Surrogate-model predictions

Crystal & Symmetry & Case & Functional & Association energy for Li_Al(0) + Cr_i(+3) → Li_Al–Cr_i(+3) [eV] \\
\hline
wurtzite AlN & P63mc & nearest-neighbour configuration of Li occupying one Al site and an interstitial Cr atom & ML-predicted HSE06 & 2.39 \\